Approximate values from a learned model for real and hypothetical materials (not calculations).

crystal; method; remark; interface separation energy [J m⁻²]
Im-3m Nb (100)/Fm-3m TbTe (100); ML-r2SCAN+rVV10; this method failed a lab check; 2.0
R-3m SrSn2As2(0001) on Fm-3m PtIn2(110); ML-r2SCAN+rVV10; this method failed a lab check; 0.8
C2/c Cu6Sn5 (001)/I-42m Cu2CdGeTe4 (110); ML-r2SCAN+rVV10; this method failed a lab check; 1.0
Fm-3m NaCl (100)/Fm-3m Na2Se (111); ML-r2SCAN+rVV10; this method failed a lab check; 0.3
I4/mmm WSi2 (110)/P-3m1 MgAl2C2 (0001); ML-r2SCAN+rVV10; this method failed a lab check; 1.8
C2/c Nb2O5 (100)/I4/mmm ZrH2 (101); ML-r2SCAN+rVV10; this method failed a lab check; 2.0
I4/mmm In (101)/Fddd TiGe2 (111), coincidence cell 2; ML-r2SCAN+rVV10; this method failed a lab check; 1.2
Imma BaPbO3(121) on I41/amd ZrSiO4(100); ML-r2SCAN+rVV10; this method failed a lab check; 1.8
P6/mmm LaGa2 (10-11)/I-42d CuAlTe2 (110); ML-r2SCAN+rVV10; this method failed a lab check; 1.2
R-3c Ti2O3 (0001)/R-3m La2GeI2 (0001), coincidence cell 2; ML-r2SCAN+rVV10; this method failed a lab check; 0.6
Im-3m Mo (110)/Pnma SrCO3 (001), coincidence cell 2; ML-r2SCAN+rVV10; this method failed a lab check; 0.6
P4/mbm Hf3Si2 (110)/Cm AlGa3N4 (010) [wurtzite (11-20)]; ML-r2SCAN+rVV10; this method failed a lab check; 3.0
Fm-3m GdSb (100)/I4/m Ti4O5 (001); ML-r2SCAN+rVV10; this method failed a lab check; 1.2
Fm-3m Mg2Si (111)/Fm-3m CrN (100); ML-r2SCAN+rVV10; this method failed a lab check; 1.2
C2/c Y2MoO6 (010)/P4/nmm LaSF (001); ML-r2SCAN+rVV10; this method failed a lab check; 1.4
P63/mmc K3Bi (0001)/R-3c Ba3W2O9 (11-23); ML-r2SCAN+rVV10; this method failed a lab check; 0.5
Pnnm NiSb2 (110)/Pmc21 AlGaN2 (010) [wurtzite (10-10)]; ML-r2SCAN+rVV10; this method failed a lab check; 1.4
P21/m MoTe2 (001)/P-3m1 La2O3 (01-11); ML-r2SCAN+rVV10; this method failed a lab check; 0.4
Cmc21 WP2 (010)/I41md NbP (001); ML-r2SCAN+rVV10; this method failed a lab check; 3.6
Fm-3m Ni (111)/Pnna BiTaO4 (010); ML-r2SCAN+rVV10; this method failed a lab check; 0.8
Fm-3m InTe (100)/P42/nmc HgI2 (001); ML-r2SCAN+rVV10; this method failed a lab check; 0.3
C2/m In2Si2O7 (010)/F-43m SiC (110); ML-r2SCAN+rVV10; this method failed a lab check; 2.5
I4/mcm Ta2Ni (110)/R3c BiAlO3 (11-20); ML-r2SCAN+rVV10; this method failed a lab check; 4.1
P4/nmm LaOF (100)/Cmcm SrSn (111); ML-r2SCAN+rVV10; this method failed a lab check; 0.9
Fm-3m Xe (110)/P63mc ZnO (10-10); ML-r2SCAN+rVV10; this method failed a lab check; 0.2
Fm-3m Rh (110)/P-6m2 InSe (0001); ML-r2SCAN+rVV10; this method failed a lab check; 1.4
P2/c YTaO4(001) on C2/m Y2Si2O7(110); ML-r2SCAN+rVV10; this method failed a lab check; 1.7
I-42m Cu2CdGeTe4 (110)/R3m MoS2 (0001); ML-r2SCAN+rVV10; this method failed a lab check; 0.2
Fd-3m ScNi2 (111)/P63/mmc Hf (10-10); ML-r2SCAN+rVV10; this method failed a lab check; 4.4
Fm-3m ZrN(100) on P-4m2 InGaSb2(100) [zincblende (110)]; ML-r2SCAN+rVV10; this method failed a lab check; 1.2
Pm-3m LaZn (111)/P-3m1 La2O2Se (0001); ML-r2SCAN+rVV10; this method failed a lab check; 1.2
Pm-3m SrTiO3 (100)/I-42d CuInSe2 (101); ML-r2SCAN+rVV10; this method failed a lab check; 0.6